Values estimated by a neural network for materials that may not exist (not first-principles results).

ML-r2SCAN predicts that the (100) surface of monoclinic Sr$_{6}$Ni$_{2}$Bi$_{4}$O$_{17}$ in Cm, No. 8 has a surface energy of 0.81 J/m².
ML-r2SCAN gives the YMn3AlCu (21-31) surface in R-3m a surface energy of 1.58 J/m².
ML-r2SCAN+rVV10 predicts that a film of monoclinic Zn$_{2}$V$_{2}$O$_{7}$(021) on trigonal Ag$_{2}$F(10$\bar{1}$0) (remark: this method failed a lab check) has a work of separation of 0.96 J/m².
ML-r2SCAN with HSE06's shift gives Si–Al–Mg–O glass (27.6 at.% Si, 4.9 at.% Al, 2.4 at.% Mg and 65 at.% O) (remark: a learned potential made the glass; this method failed a lab check) a predicted Tauc gap of 6.93 eV.
ML-r2SCAN gives hexagonal ZnSc$_{2}$Al$_{2}$O$_{7}$ in P6$_{3}$mc, No. 186 a bulk modulus of 190 GPa.
ML-r2SCAN+rVV10 with HSE06 band edges gives B1 TbTe(100) on top of cubic NaF(100) (remark: this method failed a lab check; 4f levels left out) an electron barrier of 1.67 eV.
ML-r2SCAN+D3 predicts that GeSiSeS glass (atomic ratio Ge:Si:Se:S = 28:9:38:25) (remark: a learned potential made the glass) has a predicted gap without tail states of 1.91 eV.
ML-r2SCAN+rVV10 with HSE06 band edges gives trigonal Sm$_{2}$O$_{2}$Se(01$\bar{1}$1) on a tetragonal CuGaS$_{2}$(110) substrate (remark: 4f levels left out) a valence offset (film less substrate) of -0.27 eV.